Neural-network predictions for known or invented materials (not calculations).

At the ML model of a dielectric-dependent hybrid with spin–orbit coupling level, the La0.5Bi0.5Al0.25Sc0.75O3/AgTa0.75Sb0.25O3 heterojunction, (001) orientation, at the in-plane lattice constant of LSAT (remark: this method failed a lab check) shows a conduction band offset ΔEc (positive if lower in La0.5Bi0.5Al0.25Sc0.75O3) of -0.7 eV.

According to an ML model of a dielectric-dependent hybrid with spin–orbit coupling, the KTa0.75Sb0.25O3/K0.5Ag0.5TaO3 heterojunction, (001) orientation, at the in-plane lattice constant of Sr0.5Pb0.5Zr0.25Ge0.75O3 (remark: this method failed a lab check) has a conduction band offset ΔEc (positive if lower in KTa0.75Sb0.25O3) of -0.1 eV.

According to an ML model of a dielectric-dependent hybrid with spin–orbit coupling, the Sr0.5Pb0.5ZrO3/La0.5Bi0.5InO3 heterojunction, (001) orientation, at the in-plane lattice constant of PrScO3 (remark: this method failed a lab check) has a conduction band offset ΔEc (positive if lower in Sr0.5Pb0.5ZrO3) of -0.3 eV.

According to an ML model of a dielectric-dependent hybrid with spin–orbit coupling, the LaScO3/KTaO3 heterojunction, (001) orientation, at the in-plane lattice constant of La0.5Y0.5ScO3 (remark: this method failed a lab check) has a conduction band offset ΔEc (positive if lower in LaScO3) of -2.5 eV.

According to an ML model of a dielectric-dependent hybrid with spin–orbit coupling, the β-Al0.75Ga1.25O3/β-AlIn0.5Ga0.5O3 heterojunction, (−201) orientation, at the in-plane lattice constant of β-Al1.25In0.25Ga0.5O3 (remark: this method failed a lab check) has a conduction band offset ΔEc (positive if lower in β-Al0.75Ga1.25O3) of -0.3 eV.

According to an ML model of a dielectric-dependent hybrid with spin–orbit coupling, the La0.5Y0.5Sc0.75Lu0.25O3/La0.5Y0.5Ga0.5Sc0.5O3 heterojunction, (001) orientation, at the in-plane lattice constant of KTaO3 (remark: this method failed a lab check) has a conduction band offset ΔEc (positive if lower in La0.5Y0.5Sc0.75Lu0.25O3) of 0.1 eV.

According to an ML model of a dielectric-dependent hybrid with spin–orbit coupling, the BiGaO3/NaSbO3 heterojunction, (001) orientation, at the in-plane lattice constant of Ba0.5Ca0.5GeO3 (remark: this method failed a lab check) has a conduction band offset ΔEc (positive if lower in BiGaO3) of -1.4 eV.

At the ML model of a dielectric-dependent hybrid with spin–orbit coupling level, Sr0.5Pb0.5TiO3/Ba0.5Sr0.5TiO3 on NdGaO3(001) (remark: this method failed a lab check) shows a conduction band offset ΔEc (positive if lower in Sr0.5Pb0.5TiO3) of -0.1 eV.

According to an ML model of a dielectric-dependent hybrid with spin–orbit coupling, the Sr0.5Pb0.5TiO3/YInO3 heterojunction, (001) orientation, at the in-plane lattice constant of BaSn0.75Ge0.25O3 (remark: this method failed a lab check) has a conduction band offset ΔEc (positive if lower in Sr0.5Pb0.5TiO3) of 1.3 eV.

At the ML model of a dielectric-dependent hybrid with spin–orbit coupling level, β-Al0.5In0.25Ga1.25O3/β-In0.5Ga1.5O3 on β-Al0.5Ga1.5O3(010) (remark: this method failed a lab check) shows a conduction band offset ΔEc (positive if lower in β-Al0.5In0.25Ga1.25O3) of -0.7 eV.

At the ML model of a dielectric-dependent hybrid with spin–orbit coupling level, the β-In0.5Ga1.5O3/β-In0.25Ga1.75O3 heterojunction, (010) orientation, at the in-plane lattice constant of β-Al0.75Ga1.25O3 (remark: this method failed a lab check) shows a conduction band offset ΔEc (positive if lower in β-In0.5Ga1.5O3) of 0.3 eV.

At the ML model of a dielectric-dependent hybrid with spin–orbit coupling level, the PbTiO3/SrGeO3 heterojunction, (001) orientation, at the in-plane lattice constant of SrTiO3 (remark: this method failed a lab check) shows a conduction band offset ΔEc (positive if lower in PbTiO3) of -1.4 eV.